{"compound": "Ba7Lu6Al2O19", "space_group": "P63/mmc", "method": "ML-HSE06 hybrid DFT", "high-frequency relative permittivity": 3.53}
{"compound": "RaLu2O4", "space_group": "Fd-3m", "method": "ML-HSE06 hybrid DFT", "high-frequency relative permittivity": 3.62}
{"compound": "SrWO3F2", "space_group": "Pm", "method": "ML-r2SCAN meta-GGA", "high-frequency relative permittivity": 3.09}
{"compound": "KAlIn17Te2As17", "space_group": "P21", "method": "ML-r2SCAN meta-GGA", "ε_elec from r2SCAN": 11.6}
{"compound": "Gd16HfSn3Se16O16", "space_group": "C2/m", "method": "ML-HSE06 hybrid DFT", "high-frequency relative permittivity": 6.11}
{"compound": "La2Bi3F15", "space_group": "Cmcm", "method": "ML-HSE06 hybrid DFT", "high-frequency relative permittivity": 2.78}
{"compound": "CsSr2SnS4Br", "space_group": "I4/mcm", "method": "ML-r2SCAN and r2SCAN+rVV10", "high-frequency relative permittivity": 4.32}
{"compound": "ErCuSe2", "space_group": "P3m1", "method": "ML-HSE06 hybrid DFT", "high-frequency relative permittivity": 7.59}